Estimated by a model fitted to DFT

## wurtzite GaN (P63mc), interstitial Cr next to interstitial F
estimated hybrid DFT (HSE06) results
E_b (Fermi energy at the valence band edge, positive means attraction): 0.19 eV

## rutile tin(IV) oxide (P4₂/mnm), W_Sn–Coᵢ center
ML-predicted hybrid DFT (HSE06) results
E_b (W_Sn²⁺ + Coᵢ³⁺ -> (W_Sn–Coᵢ)⁵⁺, positive means attraction): -1.91 eV